Machine-learning estimates, not calculations

film of tetragonal ZrAl3(101) on trigonal SrMg2As2(0001) by surrogate r2SCAN+rVV10 (remark: this method failed a lab check: work of separation) -> ideal work of separation (W_sep) 1.18 J m-2
film of cubic TiC(100) on delafossite PtCoO2(11-20) by surrogate r2SCAN+rVV10 -> ideal work of separation (W_sep) 2.1 J m-2
film of cubic TbHg(100) on cubic TmMg(100) by surrogate r2SCAN+rVV10 -> ideal work of separation (W_sep) 2.98 J m-2
film of cubic Co2MnSi(111) on hexagonal YSi2(11-20) by surrogate r2SCAN+rVV10 -> ideal work of separation (W_sep) 4.24 J m-2
film of cubic ZnSe(110) on tetragonal Dy2O2Te(103) by surrogate r2SCAN+rVV10 -> ideal work of separation (W_sep) 0.59 J m-2
film of cubic CoAl(110) on orthorhombic YSi(001) by surrogate r2SCAN+rVV10 -> ideal work of separation (W_sep) 2.65 J m-2
film of Td-TaIrTe4(001) on C49 ZrSi2(010) by surrogate r2SCAN+rVV10 -> ideal work of separation (W_sep) 1.41 J m-2
film of MgCu2-type YPt2(111) on cubic TbHg(111) by surrogate r2SCAN+rVV10 -> ideal work of separation (W_sep) 3.75 J m-2
film of Fe2P-type Pd2Si(0001) on rhombohedral NaScO2(0001) by surrogate r2SCAN+rVV10 (remark: this method failed a lab check: work of separation) -> ideal work of separation (W_sep) 0.68 J m-2
P-3m1 Sb2Te(0001) on I4/m Nb5Te4(110) by surrogate r2SCAN+rVV10 -> ideal work of separation (W_sep) 0.33 J m-2
film of C49 HfGe2(010) on hexagonal AuSn(10-10) by surrogate r2SCAN+rVV10 -> ideal work of separation (W_sep) 1.65 J m-2
Pm-3m ThTe(110) on P63/mmc Mg(0001) by surrogate r2SCAN+rVV10 -> ideal work of separation (W_sep) 1.15 J m-2